Estimates for ideal, clean interfaces

Task: estimate the ML-r2SCAN+rVV10 result for a film of Cmc21 Si2N2O (100) on Pna21 MgSiN2 (010).
Answer: work of separation 3.41 J/m2

Task: estimate the ML-r2SCAN+rVV10 result for a film of Cmcm CaAg (010) on Pnma BaCu2S2 (101) (remark: this method failed a lab check: work of separation).
Answer: work of separation 1.2 J/m2

Q: What does ML-r2SCAN+rVV10 give for a film of Fm-3m Cu (110) on I4/mmm Sr4P2O (110) (remark: this method failed a lab check: work of separation)?
A: The work of separation is 1.46 J/m2.

Task: estimate the ML-r2SCAN+rVV10 result for a film of P63mc Ru7B3 (0001) on Fm-3m DyH2 (111).
Answer: work of separation 3.49 J/m2

Task: estimate the ML-r2SCAN+rVV10 result for a film of Pna21 BiInO3 (100) on Fm-3m Li2S (110).
Answer: work of separation 1.18 J/m2

Task: estimate the ML-r2SCAN+rVV10 result for a film of P63/mcm Hf5Si3 (0001) on Immm Sr2PdO3 (001) (remark: this method failed a lab check: work of separation).
Answer: work of separation 2.07 J/m2

Task: estimate the ML-r2SCAN+rVV10 result for Cmcm YGe(010) on Pnma SrZrO3(010) (remark: this method failed a lab check: work of separation).
Answer: work of separation 2.41 J/m2

Q: What does ML-r2SCAN+rVV10 give for a film of C2/m CuAl (10-1) on R-3m SrUO4 (01-12) (remark: this method failed a lab check: work of separation)?
A: The work of separation is 1.67 J/m2.

Q: What does ML-r2SCAN+rVV10 give for a film of P-3m1 Co2AlSi2 (0001) on P63/mmc TaS2 (0001)?
A: The work of separation is 1.04 J/m2.

Q: What does ML-r2SCAN+rVV10 give for a film of R-3m RbErO2 (0001) on 6H SiC (0001)B?
A: The work of separation is 0.8 J/m2.

Q: What does ML-r2SCAN+rVV10 give for a film of P6/mmm YGa2 (11-20) on C2/m NbSb2 (001)?
A: The work of separation is 2.27 J/m2.

Task: estimate the ML-r2SCAN+rVV10 result for a film of Pmc21 AlGaN2 (100) [wurtzite (11-20)] on I41/a CaMoO4 (001).
Answer: work of separation 2.2 J/m2

Task: estimate the ML-r2SCAN+rVV10 result for the interface between AgMg (110) and rhombohedral trifluoride-type AlF3 (10−10) (remark: this method failed a lab check: a work of adhesion's change between two substrates).
Answer: work of separation 1 J/m2

Q: What does ML-r2SCAN+rVV10 give for a film of P-6m2 LiPd (0001) on Ima2 Ca2Ga2O5 (010) (remark: this method failed a lab check: work of separation)?
A: The work of separation is 2.41 J/m2.

Task: estimate the ML-r2SCAN+rVV10 result for a film of P63/mmc Ru (0001) on P42/mnm TiO2 (101) (remark: this method failed a lab check: work of separation).
Answer: work of separation 1.77 J/m2

Q: What does ML-r2SCAN+rVV10 give for a film of Cmce Ga (100) on Pm-3m FeNi3 (110)?
A: The work of separation is 3.62 J/m2.

Q: What does ML-r2SCAN+rVV10 give for a film of R-3m Ti8C5 (01-12) on Fm-3m Ni (111)?
A: The work of separation is 3.91 J/m2.

Task: estimate the ML-r2SCAN+rVV10 result for the interface between Au (111) and orthorhombic perovskite-type LaScO3 (100) (remark: this method failed a lab check: a work of adhesion's change between two substrates).
Answer: work of separation 0.93 J/m2

Task: estimate the ML-r2SCAN+rVV10 result for a film of P42/mnm RuO2 (100) on Im-3m V (100).
Answer: work of separation 6.08 J/m2

Task: estimate the ML-r2SCAN+rVV10 result for a film of Fd-3m YRh2 (110) on Pmc21 AlGaN2 (100) [wurtzite (11-20)] (remark: this method failed a lab check: work of separation).
Answer: work of separation 2.41 J/m2

Q: What does ML-r2SCAN+rVV10 give for a film of Pbam Ti9Se2 (010) on P6/mmm CoSn (0001)?
A: The work of separation is 3.06 J/m2.

Q: What does ML-r2SCAN+rVV10 give for a film of Pnnm CrB4 (001) on Pcca BiGaO3 (010) (remark: this method failed a lab check: work of separation)?
A: The work of separation is 0.96 J/m2.

Q: What does ML-r2SCAN+rVV10 give for a film of Fm-3m Cs2PbCl6 (110) on Cc Cu2SnS3 (010)?
A: The work of separation is 0.47 J/m2.

Q: What does ML-r2SCAN+rVV10 give for a film of P-4m2 Ga2AsP (100) [zincblende (110)] on P-43m Cu3NbS4 (110)?
A: The work of separation is 0.97 J/m2.